Surrogate-model predictions

[surrogate r2SCAN+rVV10] cesium(100) on top of copper tantalum telluride (100) (remark: this method failed a lab check: work of separation): work of separation W_sep = 0.89 J m⁻²
[surrogate r2SCAN+rVV10] Mo₅Ge₃(101) on top of palladium silicide (112̄1): work of separation W_sep = 3.46 J m⁻²
[surrogate r2SCAN+rVV10] cobalt(0001)/niobium monoboride (111) (CrB structure) stack (remark: this method has passed no lab check, and failed one on pairs that react): work of separation W_sep = 4.48 J m⁻²
[surrogate r2SCAN+rVV10] P4/mmm FePd(101) on P6/mmm La10Si8O3(10-10): work of separation W_sep = 2.71 J m⁻²
[surrogate r2SCAN+rVV10] PtCoO₂(0001) on top of calcium titanate (100) (remark: this method failed a lab check: work of separation): work of separation W_sep = 2.42 J m⁻²
[surrogate r2SCAN+rVV10] gallium selenide (0001) [P6₃/mmc] on top of sodium selenide (111): work of separation W_sep = 0.21 J m⁻²
[surrogate r2SCAN+rVV10] strontium dialuminate (001) on top of RbTbSe₂(101̄4): work of separation W_sep = 0.8 J m⁻²
[surrogate r2SCAN+rVV10] cesium lead chloride (100) on top of ilmenite-type calcium stannate (101̄4): work of separation W_sep = 0.84 J m⁻²
[surrogate r2SCAN+rVV10] V₃B₂(201) on top of zinc tin arsenide (110) (remark: this method failed a lab check: work of separation): work of separation W_sep = 2.46 J m⁻²
[surrogate r2SCAN+rVV10] titanium disilicide (021) [Cmcm] on top of scandium disilicate (110) (remark: this method failed a lab check: work of separation): work of separation W_sep = 0.64 J m⁻²
[surrogate r2SCAN+rVV10] V₃S(101) on top of disilicon dinitride oxide (110) (remark: this method failed a lab check: work of separation): work of separation W_sep = 2.82 J m⁻²
[surrogate r2SCAN+rVV10] tantalum(110) on top of cadmium chloride (0001) (remark: this method failed a lab check: work of separation): work of separation W_sep = 1.53 J m⁻²
[surrogate r2SCAN+rVV10] silver(110) on top of KSmS₂(0001) (remark: this method failed a lab check: work of separation): work of separation W_sep = 0.28 J m⁻²
[surrogate r2SCAN+rVV10] ruthenium diboride (110) on top of copper aluminum diselenide (110) (remark: this method failed a lab check: work of separation): work of separation W_sep = 1.53 J m⁻²
[surrogate r2SCAN+rVV10] SiGe(110) on top of potassium hexachlorostannate (110): work of separation W_sep = 0.69 J m⁻²
[surrogate r2SCAN+rVV10] sodium(110) on top of V₃B₂(201): work of separation W_sep = 1.4 J m⁻²
[surrogate r2SCAN+rVV10] titanium ditelluride (0001) on top of tantalum ditelluride (201̄): work of separation W_sep = 0.35 J m⁻²
[surrogate r2SCAN+rVV10] silicon carbide (110) [F4̄3m] on top of potassium triselenide (100): work of separation W_sep = 1.03 J m⁻²
[surrogate r2SCAN+rVV10] CuMnAs(100) on top of ScAuSn(100) (remark: this method failed a lab check: work of separation): work of separation W_sep = 1.71 J m⁻²
[surrogate r2SCAN+rVV10] nickel germanide (001) on top of lithium bromide (100) (remark: this method failed a lab check: work of separation): work of separation W_sep = 0.31 J m⁻²
[surrogate r2SCAN+rVV10] P4/mmm TiAlN2(001) [rock salt (100)] on P-3m1 MgBe2N2(10-11) (remark: this method failed a lab check: work of separation): work of separation W_sep = 2.09 J m⁻²
[surrogate r2SCAN+rVV10] indium monotelluride (100) on top of SRO(010): work of separation W_sep = 1.26 J m⁻²
[surrogate r2SCAN+rVV10] Nb₅Te₄(100) on top of molybdenum mononitride (112̄0): work of separation W_sep = 1.67 J m⁻²
[surrogate r2SCAN+rVV10] Pm-3m SrTiO3(110) on Fm-3m CdF2(110): work of separation W_sep = 1.43 J m⁻²
[surrogate r2SCAN+rVV10] thorium mononitride (100) on top of lead chlorofluoride (001) (remark: this method failed a lab check: work of separation): work of separation W_sep = 0.95 J m⁻²
[surrogate r2SCAN+rVV10] PdGa(100) on top of Hf₂N₂S(011̄1) (remark: this method failed a lab check: work of separation): work of separation W_sep = 1.17 J m⁻²
[surrogate r2SCAN+rVV10] titanium trialuminide (001) on top of zinc monoarsenide (010) (remark: this method failed a lab check: work of separation): work of separation W_sep = 2.04 J m⁻²
[surrogate r2SCAN+rVV10] ThNi₂(0001) on top of magnesium antimonide (101̄1) (remark: this method failed a lab check: work of separation): work of separation W_sep = 2 J m⁻²
[surrogate r2SCAN+rVV10] cesium tellurium bromide (100) on top of bismuth metasilicate (100): work of separation W_sep = 0.33 J m⁻²
[surrogate r2SCAN+rVV10] nickel bromide (0001) on top of hexagonal gallium nitride (0001)B: work of separation W_sep = 0.52 J m⁻²
[surrogate r2SCAN+rVV10] zirconium monotelluride (112̄0) on top of strontium(0001): work of separation W_sep = 1.24 J m⁻²
[surrogate r2SCAN+rVV10] copper(111) on top of cadmium oxide (100) (remark: this method failed a lab check: work of separation): work of separation W_sep = 1.41 J m⁻²